Rough figures, taken from calculations and perturbed at random.

For cubic InP(111)B/orthorhombic RuGa2(001), the approximate r2SCAN+rVV10 with HSE06 band edges conduction offset (film less substrate) is about 0.16 eV.
With approximate HSE06, the top of the highest hop in which the guest moves for vacancy-assisted diffusion of substitutional W on Ti sites in TiO2 (I41/amd, no. 141, anatase, doubly negative) is about 2.4 eV.
Estimated conduction offset (film less substrate) for orthorhombic ZnSb(100)/rhombohedral BiI3(01-12) (approximate r2SCAN+rVV10 with HSE06 band edges): about 0.5 eV.
We report the approximate r2SCAN segregation energy at the deepest site for the Cd impurity in HCP Co at T = 400 K as about -0.71 eV.
For the electron barrier of Pmmn RuB2(110) on Pnma Sb2Se3(101) (remark: this method failed a lab check: a barrier's change between two metals on one substrate), approximate r2SCAN+rVV10 with HSE06 band edges yields 0.9 eV.
For the binding energy (positive if they attract) (between neutral defects) for the H–B complex (H_i–B_C) in cubic diamond (C), the approximate HSE06 value is about 3.93 eV.
Next is an In0.375Al0.625As0.375Sb0.625/AlGaSb (68.75% Al) heterostructure, strained to GaSb (001), where approximate HSE06+SOC puts the hole barrier from the first layer into the second at about -0.06 eV.
In approximate r2SCAN (VASP, unrelaxed, k points: 2), the shift of the electron barrier associated with phosphorus incorporated interstitially in an amorphous Ti0.50(Si,Ge)0.50 film contacting Si0.5Ge0.5 (site 1 of sample 14, with 1 titanium, 2 germanium and 4 silicon neighbors) is about 0.00 eV.
Going by approximate HSE06, the transition level below conduction band (+1/-1) for a H interstitial defect (H_i) in ZnTe (F-43m, no. 216) should be about 1.37 eV.
The approximate r2SCAN value of the binding energy (positive if they attract) (Ge_Al(+1) + v_N(+2) → Ge_Al–v_N(+3)) for the vacancy–Ge complex (v_N–Ge_Al) in wurtzite AlN is -0.91 eV.
The hole barrier from the first layer into the second for an InGaSb (6.25% In)/AlGaSb (25% Al) heterostructure, strained to GaSb (001), according to approximate HSE06+SOC, is 0.33 eV.
With approximate HSE06, the energy relative to the main interface site (as an interstitial, in the interior of Al0.25Ga0.75As) for interstitial H at the Al0.25Ga0.75As/GaAs(001) interface (1.56·10¹⁴ at./cm²) is 0.0 eV.
With exchange and correlation described by approximate r2SCAN, the shift of the band offsets (Si0.5Ge0.5 less Si) for C replacing Ge or Si at the interface between Si0.5Ge0.5 and the Si(111) substrate (1.95·10¹⁴ at./cm²) (remark: the alloy is an ordered stand-in) is -0.09 eV.
With approximate r2SCAN+rVV10 with HSE06 band edges, the electron barrier for the full-Heusler Co2FeAl(110)/cubic BP(110) contact (remark: this method failed a lab check: a barrier's change between two metals on one substrate) is 1.4 eV.
When ErAu on 4H-SiC(0001) (remark: this method failed its lab check; 4f levels left out) is treated with approximate r2SCAN with HSE06 band edges, the hole barrier is 1.5 eV.
For As replacing Ge or Si at the interface between Si0.75Ge0.25 and the Si(110) substrate (1.19·10¹⁴ at./cm²) (remark: the alloy is an ordered stand-in), approximate r2SCAN gives the energy relative to the main interface site (in place of Si, in the interior of Si) as 0.02 eV.
For Sn on Hf's site next to Y on Hf's site in monoclinic HfO2 (P21/c), approximate HSE06 gives the metastable transition level below conduction band (-1/-2) as about 0.4 eV.
The approximate HSE06 number for the segregation energy (from the interior of Si) of Mg replacing Ge or Si at the interface between Si0.5Ge0.5 and the Si(001) substrate (1.69·10¹⁴ at./cm²) (remark: the alloy is an ordered stand-in) is -0.51 eV.
